TaNi₁₀BAs₅ in P-4m2; ML-DFT (r2SCAN); formation energy -0.25 eV/atom
NaTlMg₆Pt₂S₆ in Fm-3m; ML-DFT (r2SCAN); formation energy -1.24 eV/atom
Al₄ZnCrIrRh in Pnma; ML-DFT (r2SCAN); formation energy -0.61 eV/atom
BaGa₇Ir₃PtRh in P4/mmm; ML-DFT (r2SCAN); formation energy -0.61 eV/atom
La5CuGa4 in P4/mmm; ML-DFT (r2SCAN); formation energy -0.50 eV/atom
CaAu3Sn2 in Cm; ML-DFT (r2SCAN); formation energy -0.42 eV/atom
AgGa₂Al in R3m; ML-DFT (r2SCAN); formation energy 0.08 eV/atom
YInSeS in P-6m2; ML-r2SCAN+rVV10; formation energy -1.58 eV/atom
CaAuHg in P-6m2; ML-DFT (r2SCAN); formation energy -0.65 eV/atom
BaCuSn₂ in Cmmm; ML-DFT (r2SCAN); formation energy -0.48 eV/atom
MgIrPt in Imma; ML-DFT (r2SCAN); formation energy -0.47 eV/atom
Hg₂In₂O₇ in Fd-3m; ML-DFT (r2SCAN); formation energy -0.75 eV/atom